Predictions of a model fitted to DFT for real and hypothetical materials.

[ML-HSE06] NaSc₂TlV₂F₁₂ in P4₂nm, tetragonal: predicted bandgap = 3.4 eV
[ML-r2SCAN] Sr₄Sc₁₃Zr₆In₅Se₈O₄ in I4/mmm, tetragonal: bulk modulus = 79 GPa
[ML-r2SCAN] Ra4Ir3S10 in P21/c (remark: without LO-TO splitting): highest phonon wavenumber at q = 0 (without LO–TO splitting) = 414 cm^-1
[ML-r2SCAN+rVV10 with HSE06 band edges] orthorhombic Gd₃GaO₆(110)/monoclinic TaON(100) interface (remark: 4f levels left out): band offset VBM(Gd₃GaO₆) − VBM(TaON) = -0.2 eV
[ML-r2SCAN] Sc₃CuN in P4̄2m, tetragonal: rigidity modulus = 59 GPa
[ML-r2SCAN+D3] a-InTe₈Se (remark: a learned potential made the glass): predicted band gap excluding tail states = 0.9 eV
[ML-r2SCAN] BaBe4Cu3F16 in C2/c: me* = 43 m0
[an ML model of the study of a defect (r2SCAN, against HSE06's band edges)] Ga₇AlAs₈ in F4̄3m, cubic, Zr_Al center (remark: further charges may be stable): defect formation energy (DFE) with EF at the center of the band gap, under defect-favoring growth conditions = 1.9 eV